Surrogate-model predictions for known or invented materials.

crystal	space group	case	method	remark	result
Na$_2$GeTe$_3$ (111) surface	Imm2	-	ML-r2SCAN+rVV10	-	surface energy per unit area 0.3 J m⁻²
Sr$_2$Zn$_2$InSn$_2$	Cmc2$_1$	-	ML-r2SCAN	-	shear modulus μ 27 GPa
amorphous Si10Se73S17	-	-	an ML model of a learned potential	-	mass per unit volume 3.4 g/cm^3
MgTi$_4$GaC$_2$	P$\bar{6}$m2	neutral C vacancy (V$_{\mathrm{C}}$), in the carbon-rich limit	ML-r2SCAN	-	formation energy 3.4 eV
CdIr4In2Ge4	I-42m	-	ML-r2SCAN	-	m$_h$* 0.31 m0
I4/m Ta4N5(001) on P63/m Ba4Ta2O9(0001)	-	-	ML-r2SCAN+rVV10	this method failed a lab check	W$_{sep}$ 0.5 J m⁻²
Ba$_2$Pd$_4$Bi$_3$As (110) surface	P$\bar{4}$m2	-	ML-r2SCAN+rVV10	-	surface energy per unit area 0.8 J m⁻²
AgHfGe$_2$O$_7$	C2	-	ML-r2SCAN	without LO-TO splitting	highest optical phonon frequency at Γ 906 cm⁻¹